Surrogate-model predictions

Within ML-predicted HSE, the Fe-B pair (Fe(Ga)–B(Ga)) in cubic GaP (remark: shallow levels aren't counted) is found to have a transition level below conduction band (0/-1) of 1.4 eV. The Se-Pd pair (Se(Si)–Pd(Ge)) in zinc-blende SiGe (chemically ordered alloy) was studied in ML-HSE, where its binding energy (positive if they attract) (Pd_Ge(-1) + Se_Si(+1) → Pd_Ge–Se_Si(0)) equals 1.53 eV. Mg on Si's site next to Y on Si's site in α-quartz SiO2 (P3221) was studied in ML-predicted HSE, where its binding energy (positive if they attract) (Mg_Si(+1) + Y_Si(0) → Mg_Si–Y_Si(+1)) equals 2.76 eV. As on Ge's site next to Pd on Ge's site in diamond-cubic Ge (Fd-3m) was studied in ML-predicted HSE, where its binding energy (positive if they attract) (As_Ge(+1) + Pd_Ge(0) → As_Ge–Pd_Ge(+1)) equals 0.41 eV. The Y-S pair (Y(Cu)–S(O)) in copper oxide Cu2O (Pn-3m, No. 224) was studied in ML-HSE, where its binding energy (positive if they attract) (S_O(0) + Y_Cu(+2) → S_O–Y_Cu(+2)) equals 0.01 eV. Within ML-r²SCAN, the Cl–vacancy pair moving on the C sublattice in titanium carbide TiC (Fm-3m, No. 225) (rock-salt) is found to have a migration barrier of 3.81 eV. The N-Si pair (N(i)–Si(In)) in indium gallium zinc oxide InGaZnO4 (P2/m, No. 10) (chemically ordered alloy) was studied in ML-HSE, where its binding energy (positive if they attract) (Fermi level at the conduction band's bottom) equals 1.18 eV. Within ML-estimated HSE, migration of the Ru interstitial in zinc oxide ZnO (P63mc, No. 186) (wurtzite, q = +2) is found to have a migration barrier of 1.41 eV. Within ML-predicted HSE, Nb on Zr's site next to interstitial Cl in monoclinic ZrO2 (P21/c) is found to have a binding energy (positive if they attract) (Nb_Zr(+1) + Cl_i(+2) → Nb_Zr–Cl_i(+3)) of -0.26 eV. Within estimated r²SCAN, migration of the W interstitial in zinc telluride ZnTe (F-43m, No. 216) (zinc-blende, q = +6) is found to have a migration barrier of 2.01 eV. Within ML-estimated HSE, the Y-Fe pair (Y(Ga)–Fe(In)) in CuAu-type InGaAs2 (chemically ordered alloy) is found to have a binding energy (positive if they attract) (Fe_In(0) + Y_Ga(0) → Fe_In–Y_Ga(0)) of 0.14 eV. Within ML-HSE, the Mo-Al pair (Mo(Ga)–Al(Ga)) in β-Ga2O3 (C2/m, No. 12) is found to have a binding energy (positive if they attract) (Al_Ga(0) + Mo_Ga(0) → Al_Ga–Mo_Ga(0)) of -0.01 eV.